Formula	Symmetry	System	Functional	Remark	Result
Nd1 O9 Ta3	Pnma, #62	Ti_Ta center	ML-DD-RSH-CAM	further charges may be stable; 4f levels left out	transition level above valence band (0/-1) 1.46 eV
junction between BiSc₀.₅Lu₀.₅O₃ and BiScO₃ grown on LaInO₃(001)	-	-	an ML model of a dielectric-dependent hybrid with spin–orbit coupling	this method failed a lab check	electron barrier from the first layer into the second -0.21 eV
Au1 F6 Pd2 (010)	C2/m, #12	from the bulk band edges	ML-HSE06 hybrid DFT	-	ionization potential 7.75 eV
YMn2Ge2	I4/mmm	Mn and Ge on each other's sites, charge: 0	ML-r2SCAN meta-GGA	-	energy to exchange two nearby atoms 2.47 eV